Estimates for ideal, clean interfaces

According to ML-estimated r2SCAN+rVV10, CaCN2(01-12) (R-3m) with a LaTaO4(001) (P2_1/c) overlayer has an interface separation energy of 1.3 J/m^2.

At the ML-estimated r2SCAN+rVV10 level, AgCoO2(0001) (P6_3/mmc) with a RuP2(001) (Pnnm) overlayer shows an interface separation energy of 2.2 J/m^2.

At the ML-estimated r2SCAN+rVV10 level, Fm-3m Rh(100) on I-42m Cu2CdGeTe4(001) (remark: this method failed a lab check: work of separation) shows an interface separation energy of 2.8 J/m^2.

At the ML-estimated r2SCAN+rVV10 level, GeTe(100) (Fm-3m) with a Cu2ZnGeTe4(001) (I-4) overlayer shows an interface separation energy of 0.8 J/m^2.

According to ML-estimated r2SCAN+rVV10, I41md NbP(001) on P63/mmc MoSe2(0001) (remark: this method failed a lab check: work of separation) has an interface separation energy of 1.6 J/m^2.

According to ML-estimated r2SCAN+rVV10, Gd2BiO2(001) (I4/mmm) with a Sr(10-11) (P6_3/mmc) overlayer has an interface separation energy of 2.1 J/m^2.

According to ML-estimated r2SCAN+rVV10, CuPd(110)/NbSi2(0001) (remark: this method has passed no lab check, and failed one on pairs that react) has a work of interfacial separation per unit area of 4 J/m^2.

At the ML-estimated r2SCAN+rVV10 level, Ia-3 Mg3P2(110) on R3m GeTe(11-20) shows an interface separation energy of 1 J/m^2.

According to ML-estimated r2SCAN+rVV10, V2GaC(0001) (P6_3/mmc) with a Li(110) (Im-3m) overlayer has an interface separation energy of 2.1 J/m^2.

At the ML-estimated r2SCAN+rVV10 level, Nb2AlC(0001) (P6_3/mmc) with a ScTe(10-10) (P6_3/mmc) overlayer shows an interface separation energy of 1.6 J/m^2.

At the ML-estimated r2SCAN+rVV10 level, Pm-3m LuPd(110) on I-42d CuInSe2(110) (remark: this method failed a lab check: work of separation) shows an interface separation energy of 1.8 J/m^2.

According to ML-estimated r2SCAN+rVV10, HfMo2(111) (Fd-3m) with a TiIr3(111) (Pm-3m) overlayer has an interface separation energy of 5.9 J/m^2.

At the ML-estimated r2SCAN+rVV10 level, P-421c Pd4Se(001) on P63/mmc Dy(10-10) shows an interface separation energy of 4.1 J/m^2.

At the ML-estimated r2SCAN+rVV10 level, InP(100) (F-43m) with a CoGa3(001) (P4_2/mnm) overlayer (remark: this method failed a lab check: work of separation) shows an interface separation energy of 2.6 J/m^2.

At the ML-estimated r2SCAN+rVV10 level, TiC(100) (Fm-3m) with an AuZn(111) (Pm-3m) overlayer shows an interface separation energy of 2 J/m^2.

At the ML-estimated r2SCAN+rVV10 level, Ta(111) (Im-3m) with a CoSi(111) (P2_13) overlayer shows an interface separation energy of 4.6 J/m^2.

According to ML-estimated r2SCAN+rVV10, HgCdTe2(100) (P-4m2) [zincblende (110)] with an YVO4(100) (I4_1/amd) overlayer has an interface separation energy of 0.6 J/m^2.

At the ML-estimated r2SCAN+rVV10 level, YB12(110) (Fm-3m) with a MgAu(110) (Pm-3m) overlayer shows an interface separation energy of 2.2 J/m^2.

At the ML-estimated r2SCAN+rVV10 level, Pnma SnS(100) on I-4 BAsO4(100) shows an interface separation energy of 0.3 J/m^2.

According to ML-estimated r2SCAN+rVV10, TaON(111) (P2_1/c) with a Pd2Ge(10-10) (P-62m) overlayer (remark: this method failed a lab check: work of separation) has an interface separation energy of 1.6 J/m^2.

According to ML-estimated r2SCAN+rVV10, Be(0001)/LaScO3(100) (remark: this method failed a lab check: a work of adhesion's change between two substrates) has a work of interfacial separation per unit area of 1.4 J/m^2.

According to ML-estimated r2SCAN+rVV10, MgS(100) (Fm-3m) with a LiC(112) (Immm) overlayer has an interface separation energy of 0.5 J/m^2.

At the ML-estimated r2SCAN+rVV10 level, VFeSb(110) (F-43m) with a LaCu2(10-11) (P6/mmm) overlayer (remark: this method failed a lab check: work of separation) shows an interface separation energy of 2.6 J/m^2.

According to ML-estimated r2SCAN+rVV10, GeO2(10-10) (P3_121) with a MnAs(10-10) (P6_3/mmc) overlayer (remark: this method failed a lab check: work of separation) has an interface separation energy of 1.5 J/m^2.